ML-r2SCAN+rVV10 predicts that Cs₆InSb₃ [P2₁/m, monoclinic] (evaluated at temperature T = 300 K) has a lattice thermal diffusivity of 0.368 mm²/s.
ML-r²SCAN predicts that CoAl₂S₄ [Pbcn, orthorhombic] (evaluated at temperature T = 300 K) has a lattice thermal conductivity of 7.3 W/(m K).